Estimates from a network trained on simulations for materials that may not exist

Calculations on Sn(100) on Si3N4(10−10) (β-silicon nitride structure) with ML-r2SCAN+rVV10 with HSE06 band edges yield an electron barrier of 3.5 eV. With ML-r2SCAN+rVV10 with HSE06 band edges, we obtain for Ta(110) on BaO-ended BaTiO3(001) (cubic perovskite structure) an electron barrier of -0.1 eV. With ML-r2SCAN+rVV10 with HSE06 band edges, we obtain for the Cu3Au(111)–orthorhombic perovskite-type YAlO3(010) interface an electron barrier of 4.2 eV. With ML-r2SCAN+rVV10 with HSE06 band edges, we obtain for the Ga(010)–monoclinic tungsten trioxide-type WO3(−101) interface an electron barrier of -0.1 eV. Calculations on the Ir(001)–C(001) (diamond type) interface with ML-r2SCAN+rVV10 with HSE06 band edges yield an electron barrier of 4.5 eV. With ML-r2SCAN+rVV10 with HSE06 band edges, we obtain for In(101) on Y2SiO5(−111) (X2 oxyorthosilicate structure) an electron barrier of 2.6 eV. Calculations on the Ag(001)–rock salt-type LiCl(110) interface with ML-r2SCAN+rVV10 with HSE06 band edges yield an electron barrier of 3.7 eV. Calculations on the Cd(0001)–rhombohedral oxyfluoride-type YOF(0001) interface with ML-r2SCAN+rVV10 with HSE06 band edges yield an electron barrier of 2.7 eV. With ML-r2SCAN+rVV10 with HSE06 band edges, we obtain for the Be(0001)–berlinite-type AlPO4(10−12) interface an electron barrier of 3.1 eV. Calculations on the In(101)–scheelite-type HfGeO4(001) interface with ML-r2SCAN+rVV10 with HSE06 band edges yield an electron barrier of 1.4 eV. Calculations on the Ag(111)–orthorhombic perovskite-type CaZrO3(001) interface with ML-r2SCAN+rVV10 with HSE06 band edges yield an electron barrier of 2.1 eV. Calculations on Ir(111) on LaInO3(001) (orthorhombic perovskite structure) with ML-r2SCAN+rVV10 with HSE06 band edges yield an electron barrier of 1.9 eV. With ML-r2SCAN+rVV10 with HSE06 band edges, we obtain for the Mo(110)–Si3N4(0001) (β-silicon nitride type) interface an electron barrier of 3.6 eV. Calculations on the Mg(0001)–scheelite-type HfGeO4(112) interface with ML-r2SCAN+rVV10 with HSE06 band edges yield an electron barrier of 2.0 eV. With ML-r2SCAN+rVV10 with HSE06 band edges, we obtain for the W(110)–scheelite-type CaWO4(112) interface an electron barrier of 1.3 eV. Calculations on the Sb(0001)–zircon-type HfSiO4(100) interface with ML-r2SCAN+rVV10 with HSE06 band edges yield an electron barrier of 2.7 eV. Calculations on the K(110)–scheelite-type LiYF4(112) interface with ML-r2SCAN+rVV10 with HSE06 band edges yield an electron barrier of 1.9 eV. With ML-r2SCAN+rVV10 with HSE06 band edges, we obtain for the Au(001)–β-NaFeO2-type LiGaO2(100) interface an electron barrier of 2.3 eV. With ML-r2SCAN+rVV10 with HSE06 band edges, we obtain for the Cu3Au(111)–Ti-terminated tetragonal perovskite-type PbTiO3(100) interface an electron barrier of 0.9 eV. Calculations on Sn(100) on CaZrO3(001) (orthorhombic perovskite structure) with ML-r2SCAN+rVV10 with HSE06 band edges yield an electron barrier of 1.7 eV. Calculations on the CoAl(110)–fluorite-type CdF2(111) interface with ML-r2SCAN+rVV10 with HSE06 band edges yield an electron barrier of 0.2 eV. With ML-r2SCAN+rVV10 with HSE06 band edges, we obtain for the NiAl(110)–Al2O3(0001) (corundum type) interface an electron barrier of 4.8 eV. With ML-r2SCAN+rVV10 with HSE06 band edges, we obtain for the Zn(0001)–Ca-terminated orthorhombic perovskite-type CaTiO3(010) interface an electron barrier of 0.9 eV.